tetragonal O6Pb2TaY (I4/m) | ML-r²SCAN shifted to the HSE06 gap | E_onset (direct absorption, α = 1/μm) 3.80 eV
orthorhombic BBe2Sr (Cmmm) | ML-r²SCAN | 66 component of the elastic stiffness tensor in Voigt notation 51.0 GPa